Machine-learning estimates, not calculations

W$_2$B(101) covered by Y(0001) | ML-r2SCAN+rVV10 (remark: this method has passed no lab check, and failed one on pairs that react) | work of separation: 3.7 J/m²
film of Ca$_2$Pt$_3$O$_8$(0001) (R-3m) on HfSe$_2$(0001) (P-3m1) | ML-r2SCAN+rVV10 | work of separation: 0.4 J/m²
film of Ta$_3$B$_2$(100) (P4/mbm) on TaN(10-10) (P-6m2) | ML-r2SCAN+rVV10 | work of separation: 3.5 J/m²
film of TaNi$_3$(010) (Pmmn) on NaMgAs(001) (P4/nmm) | ML-r2SCAN+rVV10 (remark: this method failed a lab check: work of separation) | work of separation: 2 J/m²
film of SrZn$_2$P$_2$(10-11) (P-3m1) on Cu$_2$CdSiS$_4$(010) (Pmn2$_1$) | ML-r2SCAN+rVV10 | work of separation: 0.5 J/m²
film of TiAlN$_2$(110) (P4/mmm) [rock salt (100)] on ZnGa$_2$O$_4$(100) (Fd-3m) | ML-r2SCAN+rVV10 (remark: this method failed a lab check: work of separation) | work of separation: 2.9 J/m²
film of ScS(100) (Fm-3m) on La$_3$TaO$_7$(001) (Cmcm) | ML-r2SCAN+rVV10 (remark: this method failed a lab check: work of separation) | work of separation: 1.6 J/m²
film of SrNb$_2$O$_6$(010) (P2$_1$/c) on TmNiSb(110) (F-43m) | ML-r2SCAN+rVV10 | work of separation: 1.3 J/m²
film of Mo(110) (Im-3m) on MoGe$_2$(101) (Pnma) | ML-r2SCAN+rVV10 | work of separation: 3.9 J/m²
SrO(110) covered by Ni(111) | ML-r2SCAN+rVV10 (remark: this method failed a lab check: a work of adhesion's change between two substrates) | work of separation: 1.7 J/m²
film of Pb(100) (Fm-3m) on BN(100) (F-43m) | ML-r2SCAN+rVV10 (remark: this method failed a lab check: work of separation) | work of separation: 0.9 J/m²
film of Na(100) (Im-3m) on Zn$_2$SnO$_4$(001) (Imma) [spinel (100)] | ML-r2SCAN+rVV10 (remark: this method failed a lab check: work of separation) | work of separation: 1.4 J/m²
film of LuS(100) (Fm-3m) on RuAl(110) (Pm-3m) | ML-r2SCAN+rVV10 | work of separation: 2.5 J/m²
baddeleyite-type HfO$_2$(001) covered by Ti(0001) | ML-r2SCAN+rVV10 (remark: this method failed a lab check: a work of adhesion's change between two substrates) | work of separation: 3 J/m²
film of TiIr$_3$(100) (Pm-3m) on MoS$_2$(0001) (R3m) | ML-r2SCAN+rVV10 (remark: this method failed a lab check: work of separation) | work of separation: 2.1 J/m²
film of TaO$_2$(100) (P4$_2$/mnm) on RbSmS$_2$(10-14) (R-3m) | ML-r2SCAN+rVV10 (remark: this method failed a lab check: work of separation) | work of separation: 0.6 J/m²
Pm-3m Ni3Si(111) on R-3c Al2O3(0001) | ML-r2SCAN+rVV10 (remark: this method failed a lab check: work of separation) | work of separation: 1.3 J/m²
film of NbPd$_3$(112) (I4/mmm) on Ta$_2$C(01-11) (P-3m1) | ML-r2SCAN+rVV10 | work of separation: 3.9 J/m²
film of YB$_4$(001) (P4/mbm) on PdGa(110) (P2$_1$3) | ML-r2SCAN+rVV10 | work of separation: 3 J/m²
film of Ta(110) (Im-3m) on ScPtSb(110) (F-43m) | ML-r2SCAN+rVV10 (remark: this method failed a lab check: work of separation) | work of separation: 3.5 J/m²
film of MoGe$_2$(001) (Pnma) on Ni$_3$B(001) (Pnma) | ML-r2SCAN+rVV10 | work of separation: 4.1 J/m²
film of YP(100) (Fm-3m) on CoGa$_3$(100) (P4$_2$/mnm) | ML-r2SCAN+rVV10 | work of separation: 1.3 J/m²
P42/mnm TaO2(100) on R-3m HgIn(11-20) | ML-r2SCAN+rVV10 | work of separation: 0.5 J/m²
film of TiC(100) (Fm-3m) on NdMg$_2$(100) (Fd-3m) | ML-r2SCAN+rVV10 | work of separation: 2.2 J/m²
film of HfRu(110) (Pm-3m) on Zr$_3$Te(110) (I-4) | ML-r2SCAN+rVV10 | work of separation: 3.8 J/m²
film of Ru(10-10) (P6$_3$/mmc) on Ir$_2$Si(100) (Pnma) | ML-r2SCAN+rVV10 | work of separation: 5.1 J/m²
film of Pd(100) (Fm-3m) on ZnCl$_2$(010) (Pna2$_1$) | ML-r2SCAN+rVV10 (remark: this method failed a lab check: work of separation) | work of separation: 1.1 J/m²
film of TaB$_2$(10-12) (P6/mmm) on CuCl(110) (F-43m) | ML-r2SCAN+rVV10 (remark: this method failed a lab check: work of separation) | work of separation: 2 J/m²
film of LaH$_2$(111) (Fm-3m) on TbHg(110) (Pm-3m) | ML-r2SCAN+rVV10 | work of separation: 1.6 J/m²
film of Ge$_2$ON$_2$(110) (Cmc2$_1$) on ZnO(10-10) (P6$_3$mc) | ML-r2SCAN+rVV10 | work of separation: 2.1 J/m²
film of NiSi$_2$(111) (Fm-3m) on NbSe$_2$(0001) (P6$_3$/mmc) | ML-r2SCAN+rVV10 | work of separation: 0.8 J/m²
film of Pt(110) (Fm-3m) on Nb$_3$Sn(110) (Pm-3n) | ML-r2SCAN+rVV10 | work of separation: 6.2 J/m²